Surrogate-model predictions

With ML-r2SCAN+rVV10, we obtain for Ti3SiC2 (0001) on AlB2 (10-11) a W_sep of 4.26 J/m2. Calculations on Ir(111) on ZnF2(100) (rutile structure) with ML-r2SCAN+rVV10 (remark: this method has passed no lab check, and failed one on pairs that react) yield a W_sep of 0.51 J/m2. Calculations on Ni3Se2 (10-11) on PdSi (011) with ML-r2SCAN+rVV10 yield a W_sep of 1.45 J/m2. Calculations on Pbam Y4C5(010) on R-3m RbHoO2(10-14) with ML-r2SCAN+rVV10 (remark: this method failed a lab check: work of separation) yield a W_sep of 1.5 J/m2.